# Output of a DFT surrogate for possibly hypothetical materials (not first-principles results)

We ran ML-HSE06+SOC on the interface of MgTe0.25S0.75 with GaSb0.5As0.5 on InP(001) (remark: this method failed a lab check) and found that its electron barrier from the first layer into the second is -0.61 eV. When the interface of Al0.3125Ga0.6875As0.9375P0.0625 with Ga0.3125Al0.6875As on Sn0.21875Ge0.78125(110) is calculated with ML-HSE06+SOC (remark: this method failed a lab check), the electron barrier from the first layer into the second is 0.34 eV. We ran ML-HSE06+SOC on the interface of AlAs with In0.5Al0.25Ga0.25As on InP(001) (remark: this method failed a lab check) and found that its electron barrier from the first layer into the second is -0.36 eV. When ZnS0.1875Te0.8125/In0.6875Al0.3125As0.6875P0.3125 on Zn0.25Cd0.75Se(001) is calculated with ML-HSE06+SOC (remark: this method failed a lab check), the electron barrier from the first layer into the second is -0.72 eV. When the interface of Cd0.4375Hg0.5625Te with Mg0.5625Cd0.4375Te on CdTe(001) is calculated with ML-HSE06+SOC (remark: this method failed a lab check), the electron barrier from the first layer into the second is 1.20 eV. We ran ML-HSE06+SOC on the interface of Cd0.75Hg0.25Se with Ga0.9375In0.0625Sb on GaSb(001) (remark: this method failed a lab check) and found that its electron barrier from the first layer into the second is 0.79 eV. When ZnTe/MgSe0.9375Te0.0625 on GaSb(110) is calculated with ML-HSE06+SOC (remark: this method failed a lab check), the electron barrier from the first layer into the second is -0.39 eV. We ran ML-HSE06+SOC on the interface of ZnTe0.125Se0.875 with AlP0.625As0.375 on ZnSe(001) (remark: this method failed a lab check) and found that its electron barrier from the first layer into the second is -0.18 eV.